Learned estimates of DFT results (not first-principles results)

Formula	Symmetry	System	Method	Remark	Result
PbNd2Se4	No. 122	(100) surface	ML-DFT (r2SCAN)	4f levels left out	valence band maximum below the vacuum level 5.01 eV
Ga4SnPbSe5S5	No. 9	(021) surface	ML-DFT (r2SCAN)	-	valence band maximum below the vacuum level 5.86 eV
amorphous germanium-selenium-sulfur (16 at.% Ge, 69 at.% Se and 15 at.% S)	-	-	ML-r2SCAN with HSE06's shift	a learned potential made the glass; this method failed a lab check	predicted Tauc gap 1.76 eV
HfAuTa2	No. 156	(10-11) surface	ML-BEEF-vdW, on RPBE's structures	-	BEEF-vdW adsorption energy of CH3 -0.11 eV